Rough figures, taken from calculations and perturbed at random.

Property: binding energy (positive if they attract) (C_i(0) + C_i(+1) → C_i–C_i(+1)); system: a Cᵢ-Cᵢ pair in 4H-CSi; approximate HSE06 value: 4.9 eV.
We report the approximate HSE06 binding energy (positive if they attract) (Al_B(0) + O_N(0) → Al_B–O_N(0)) for an Al_B-O_N pair in hexagonal BN as 2.04 eV.
If approximate r²SCAN is used for an In_Hf-In_Hf pair in baddeleyite-type HfO₂, the resulting binding energy (positive if they attract) (In_Hf(0) + In_Hf(0) → In_Hf–In_Hf(0)) is 0.30 eV.
For Ga on Al's site next to interstitial Cu in α-Al2O3 (R-3c), the approximate HSE06 binding energy (positive if they attract) (Ga_Al(0) + Cu_i(+2) → Ga_Al–Cu_i(+2)) is 0.1 eV.
The entry for an As_Ge-Ga_Ge pair in Ge records the approximate HSE06 binding energy (positive if they attract) (Fermi level at mid-gap) as 0.37 eV.
Turning to a F_O-Fe_Ga pair in monoclinic Ga₂O₃, the approximate r²SCAN binding energy (positive if they attract) (F_O(+1) + Fe_Ga(0) → F_O–Fe_Ga(+1)) amounts to -0.79 eV.
Method: approximate HSE06; property: binding energy (positive if they attract) (Fermi level at the host's own trapped hole's level); structure: a Sn_Hf-Liᵢ pair in m-HfO₂; value: about 0.41 eV.
The short answer is that the approximate PBE0 binding energy (positive if they attract) (Zr_Al(0) + Zr_Al(+1) → Zr_Al–Zr_Al(+1)) for a Zr_Al-Zr_Al pair in alpha-Al₂O₃ (R3̄c) is 0.5 eV.
Going by approximate HSE06, the binding energy (positive if they attract) (Bi_Ge(+1) + v_Ge(-4) → Bi_Ge–v_Ge(-3)) for a Bi_Ge-V_Ge pair in Ge should be 2.73 eV.
At the approximate r²SCAN level, the binding energy (positive if they attract) (F_O(+1) + H_i(-1) → F_O–H_i(0)) for a F_O-Hᵢ pair in orthorhombic N₂OSi₂ (Cmc2₁) (remark: the host may rearrange around F_O–H_i(0)) is about 2.71 eV.
With approximate HSE06, the binding energy (positive if they attract) (Be_Ga(0) + H_i(+1) → Be_Ga–H_i(+1)) for a Be_Ga-Hᵢ pair in β-Ga₂O₃ (C2/m) is about 0.36 eV.
Our approximate HSE06 estimate of the binding energy (positive if they attract) (F_O(+1) + Ga_Sn(+1) → F_O–Ga_Sn(+2)) for a F_O-Ga_Sn pair in α-OSn is about 0.1 eV.
System: a S_O-V_O pair in OZn (remark: the host may rearrange around S_O(+2)); functional: approximate HSE06; binding energy (positive if they attract) (Fermi level at the valence band's top): about -0.12 eV.
The binding energy (positive if they attract) (Y_Al(0) + v_Al(-3) → Y_Al–v_Al(-3)) that approximate r²SCAN assigns to Y on Al's site next to a vacancy of Al in α-Al2O3 (R-3c) (remark: Y_Al–v_Al can rearrange into a lower defect; v_Al can rearrange into a lower defect) is about 0.84 eV.
